Estimates, from a fitted model

For each compound: ML-estimated band gap energy [eV]; ML-estimated Debye temperature Θ_D [K]; ML-estimated ΔH_f [eV/atom]; ML-estimated elastic modulus [gigapascals]; ML-estimated optical dielectric constant
lutetium praseodymium vanadium oxide (Lu$_{0.07}$Pr$_{0.93}$VO$_{4}$) | 3.3 387 -3.15 114 3.94
zinc strontium scandium sulfide (Zn$_{0.6}$Sr$_{0.4}$Sc$_{2}$S$_{4}$) | 2.2 360 -2.01 89 6.2
ZrV$_{1.6}$As$_{0.4}$O$_{7}$ | 3.0 418 -2.66 89 3.69
zinc mercury telluride (Zn$_{0.35}$Hg$_{0.65}$Te) | 0.38 158 -0.30 45.3 10.9
potassium hafnium telluride (K$_{4}$Hf$_{3}$Te$_{14}$) | 0.9 161 -0.82 33.0 9.3
Gd2Ti2S1.98Se0.02O5 | 1.8 401 -3.16 157 6.1
Co1 O1 S1 Sr1 | 1.4 306 -1.85 88 4.91
InAs$_{0.48}$P$_{0.52}$ | 0.9 268 -0.33 79 10.3
Ba1 S2 Te1 | 1.8 213 -1.25 51 6.6
Fe0.6Cr2.4P2O8 (P212121) | 2.2 546 -2.33 152 3.51
dysprosium vanadium bismuth nitride (DyV$_{2}$BiN$_{8}$) | 1.5 369 -0.39 121 8.2
ZnW0.85Mo0.15O4 | 3.4 367 -2.09 134 4.57
GeBi4S7 | 1.0 205 -0.34 54 13.6
zirconium silver sulfide (ZrAg$_{2}$S$_{3}$) | 1.5 199 -0.94 49.6 8.7
As2 Cr1 Se6 Tl1 (C2, no. 5) | 0.9 168 -0.32 32.2 10.5
KNbS0.6Se1.4O7 | 3.8 310 -1.85 57 3.49